Task: estimate the ML-r2SCAN+rVV10 with HSE06 band edges result for Nb (110) on Y2Si2O7 (111).
Answer: electron barrier 1.86 eV